Estimated by a model fitted to DFT

1. o-HfO2 (Pca21), Lu-on-Hf substitution with B at a site normally held by Hf as its nearest neighbour: ML-predicted HSE06 (remark: shallow levels aren't counted) ε(0/-2) referenced to the valence band edge 1.42 eV